Estimates, from a fitted model

Columns: ML-estimated bandgap [eV]; ML-estimated bulk modulus B [GPa]; ML-estimated modulus of rigidity [GPa]
HgCd₂Cl₀.₂Br₅.₈ | 3.56 18.4 8.1
Yb₆Ag₈PbSe₃O₁₂ | 1.80 99 35.2
Sr₄HfFe₆P₃N₅ | 0.29 109 63
PrTbSe₃ | 1.55 70 31.8
Zn₂Mn₃O₈ | 1.68 173 64
NaSbSn | 0.38 25.9 13.8
H₅SbC₅Cl₃ | 3.64 8.5 4.03
NdBTe₃ | 0.93 37.0 16.8
NaLa1.2Nd0.8NbO6 | 3.95 104 53
ClLa₂Mn₂O₉ | 2.62 97 40.7
Zn₀.₉₂Cd₀.₀₈Te | 2.21 49.3 22.3
MgFeP₂S₇ | 1.95 30.0 17.7
Cd₄Co₀.₀₀₅Sn₀.₇₅Ge₀.₂₅S₆ | 2.28 45.8 18.5
MgMn₂As₂ | 1.32 52 33.4
MgPSe | 1.97 44.8 29.2
Ga₀.₁₁B₀.₈₉ | 1.89 177 152